Predictions of a model fitted to DFT (not calculations)

When a (100) slab of GaCs3O3 (P2_1/c) is calculated with ML-r2SCAN, the IP is 2.55 eV.
We ran ML-r2SCAN+rVV10 on the AgSi2N2H2S2Cl homobilayer (remark: this method failed a lab check) and found that its work of adhesion is 0.353 J/m^2.
When a (102) slab of Pt6Zn9Sc2Mg (I4/mcm) is calculated with ML-r2SCAN, the work function φ is 4.11 eV.
When SnAc3Se2 (P-62m) is calculated with ML-r2SCAN+rVV10, the incompressibility is 57 GPa.